# Surrogate-model predictions for real and hypothetical materials

Formula	Symmetry	System	Functional	Remark	Result
MgZnIn4Ge2P8	P1	temperature: 300	ML-r²SCAN	-	mean lattice thermal conductivity with one isotope of each element at 300 K by the Boltzmann equation in r2SCAN 23.1 W/(m K)
cubic Cd8 Hg7 O8 Os1 S8	P2₁3	-	ML-r2SCAN+rVV10	-	shear modulus 12.6 GPa
orthorhombic Mn2 O5 Si1	Pnnm	native Si interstitial	ML-HSE06	further charges may be stable	transition level above valence band (0/-1) 2.72 eV
orthorhombic Cl6 Co1 Cs2 Rb1	Immm	migration of the Cl vacancy, ion charge: -1, path: the easiest	ML-r2SCAN+U+rVV10 on a learned potential's paths	-	migration barrier 0.58 eV
NiB on Si(001), with segregated Ga	-	-	ML-r²SCAN	-	interface energy 0.61 J/m²
tetragonal Au1 La2 Pd3 Sn4	P4̄m2	(100) face	ML-LDA	-	surface energy 1.16 J/m²
amorphous 55.8ZrO₂-21.2La₂O₃-23HfO₂ (mol%)	-	-	ML-r2SCAN+rVV10	a learned potential made the glass	density 6.48 g/cm³
orthorhombic Al3 Ca1 Fe1 Ir1 Ru1 Si2	Amm2	-	ML-r2SCAN, quasi-harmonic to first order	-	mean linear thermal expansion at 300 K by r2SCAN 8.7 10⁻⁶/K